Machine-learning estimates for known or invented materials (not simulated directly).

formula & symmetry & system & functional & remark & result \\
\hline
Ba$_{6}$As$_{2}$SeS & P2$_{1}$/c, no. 14 & - & ML-r2SCAN+rVV10 & - & estimated E$_{gap}$ 0.00 eV \\
AcSb$_{3}$O$_{9}$(100) surface & Cmcm, no. 63 & - & ML-r²SCAN & - & Cl adsorption energy (r2SCAN) -0.16 eV \\
trigonal GeO$_{2}$(10$\bar{1}$0)/VN(100) interface, fit 2 & - & - & ML-r2SCAN+rVV10 & this method failed a lab check & separation work 2.16 J/m² \\
Zn3SiSn2Sb6 & C2 & interstitial Sn, in the growth that favours it most & ML-r2SCAN with HSE06 band edges & further charges may be stable & defect formation energy at mid-gap 2.45 eV \\
Ca$_{2}$GeSiN$_{4}$ & I$\bar{4}$, no. 82 & aluminum-for-germanium substitution (Al$_{Ge}$) & ML-r2SCAN with HSE06 band edges & further charges may be stable & ε(0/1−) − E$_{v}$ 0.81 eV \\
a-Ta$_{0.54}$Ge$_{0.46}$O$_{2.27}$ & - & - & ML-r2SCAN+rVV10 & a learned potential made the glass & mass density 5.90 g/cm^3 \\
a-Al$_{0.79}$La$_{0.21}$O$_{x}$N$_{y}$ (N/(N+O) = 0.49) & - & - & ML-r2SCAN+rVV10 & a learned potential made the glass & energy of formation ΔE$_{f}$ -2.36 eV/atom \\
Y$_{4}$TiIn & C2/m, no. 12 & - & ML-r²SCAN & - & formation energy -0.14 eV/atom \\
BaLi$_{2}$Cu$_{3}$Os$_{4}$O$_{15}$ & Pm, no. 6 & - & ML-HSE06 & - & estimated E$_{gap}$ 0.88 eV \\
In$_{2}$O$_{3}$ & C2/m, no. 12 & calcium-for-oxygen substitution (Ca$_{O}$) & ML-PBE0 & further charges may be stable & ε(0/1−) − E$_{v}$ 3.17 eV \\
Cd$_{2}$Zr$_{3}$O$_{8}$(100) surface & P4$_{3}$32, no. 212 & from the bulk band edges & ML-HSE06 & - & ionization potential 7.18 eV \\
amorphous La36Al36Ta28 oxide & - & - & an ML model of a learned potential & - & mass density 5.95 g/cm^3 \\